| Formula | Space group | Functional | Excess of the least direct gap over the band gap by DD-r2SCANH [eV] |
|---|---|---|---|
| monoclinic CaRb2SiO4 | C2 | ML-DD-r²SCANH | 0.11 |
| tetragonal Zr3Sr4O10 | I4/mmm | ML-DD-r²SCANH with spin-orbit coupling | 0.27 |